Predictions of a model fitted to DFT for known or invented materials (not simulated directly)

formula & theory & areal energy density of the interface [J/m²] \\
\hline
VIr–AlAs(110) interface & ML-r2SCAN & 1.1 \\
HfN–Ge(111) interface & ML-r2SCAN & 1.3 \\
NiSi2–ZnSe(001) interface & ML-r2SCAN & 1.0 \\
V on ZnO(000-1) & ML-r2SCAN & -2.8 \\
ErH2–InAs(110) interface & ML-r2SCAN & 0.0 \\
Lu3Si5–AlN(10-10) interface & ML-r2SCAN & 1.3 \\
Ca5Si3 on GaN(0001) & ML-r2SCAN & 0.9 \\
OsO2–AlSb(110) interface & ML-r2SCAN & -4.3 \\
Mo2C–In2AsP(110) interface & ML-r2SCAN & 1.5 \\
YRh5–BAs(110) interface & ML-r2SCAN & -0.3 \\
NbB2–β-Ga2O3(001) interface & ML-r2SCAN & 1.6 \\
Rh2Ge–Ge(110) interface & ML-r2SCAN & 0.4 \\
MnCoSi–Si(111) interface & ML-r2SCAN & 2.3 \\
Ni2In–ZnO(0001) interface & ML-r2SCAN & 0.7 \\
MnAs–AlAs(001) interface & ML-r2SCAN & 2.0 \\
PdGa–AlN(10-10) interface & ML-r2SCAN & 2.1 \\
YPd3–AlGaN2(10-10) interface & ML-r2SCAN & 1.1 \\
SrVO3–AlGaN2(0001) interface & ML-r2SCAN & -0.7 \\
Ca2In–Si(110) interface, with segregated Ga & ML-r2SCAN & 0.1 \\
ScIr2–AlGaAs2(001) interface & ML-r2SCAN & 0.4 \\
Au3Cu–ZnO(0001) interface & ML-r2SCAN & 1.0 \\
MnCu2Al–GaN(10-10) interface & ML-r2SCAN & 1.8 \\
RuAl–GaSb(001) interface & ML-r2SCAN & 0.9 \\
V3B2–4H-SiC(000-1) interface & ML-r2SCAN & 2.7 \\
Pd3P–Si(001) interface, with segregated S & ML-r2SCAN & 0.2 \\
YAg on BP(001) & ML-r2SCAN & -0.3 \\
CuTe–CdS(10-10) interface & ML-r2SCAN & 0.5 \\
W on CdTe(110) & ML-r2SCAN & 2.1 \\
Zr2Ni–ZnO(10-10) interface & ML-r2SCAN & -4.2 \\
ZrNi2Ga–InP(110) interface & ML-r2SCAN & 0.0 \\
TaNi2–ZnS(001) interface & ML-r2SCAN & 1.1 \\
Yb3Si5–c-BN(110) interface & ML-r2SCAN & 3.4 \\